Machine-learning estimates, not calculations

ZnO, In_i diffusion, triply positive | ML-estimated HSE06 hybrid DFT | migration barrier: 1.12 eV
ZrO2 (P21/c), Be migration by the vacancy mechanism, monoclinic, on Zr's site, paired with a vacancy of Zr, charge -6 | surrogate HSE06 hybrid DFT | migration barrier: 1.89 eV
zinc-blende ZnS (F-43m, No. 216), vacancy-assisted diffusion of substitutional N on S sites, triply positive | ML-predicted r2SCAN meta-GGA | migration barrier: 1.69 eV
θ-Al2O3 (C2/m, No. 12), Si_i diffusion, doubly negative | surrogate HSE06 hybrid DFT | migration barrier: 1.08 eV
bixbyite Sc2O3 (Ia-3, No. 206), Zr_i diffusion, doubly positive | ML-estimated r2SCAN meta-GGA | migration barrier: 1.99 eV
AlAs, Ni_i diffusion, doubly positive | estimated r2SCAN meta-GGA | migration barrier: 0.7 eV
β-Ga2O3 (C2/m, No. 12), vacancy-assisted diffusion of substitutional N on O sites, triply positive | estimated r2SCAN meta-GGA | migration barrier: 1.78 eV
zinc-blende BAs (F-43m, No. 216), vacancy-assisted diffusion of substitutional La on B sites, triply negative | ML-predicted r2SCAN meta-GGA | migration barrier: 3.93 eV